{"formula": "PdCdNbBr7", "sg": "No. 65", "xc": "ML-r2SCAN+rVV10", "ΔEf [eV atom⁻¹]": -0.86}
{"formula": "Pd16Te7", "sg": "No. 217", "xc": "ML-r2SCAN meta-GGA", "ΔEf [eV atom⁻¹]": -0.32}
{"formula": "Mg4Mn3Al2V2Fe3", "sg": "R-3m", "xc": "ML-r2SCAN meta-GGA", "ΔEf [eV atom⁻¹]": -0.03}
{"formula": "TlZn2Ag2Sb5Pt4", "sg": "No. 24", "xc": "ML-r2SCAN+rVV10", "ΔEf [eV atom⁻¹]": -0.28}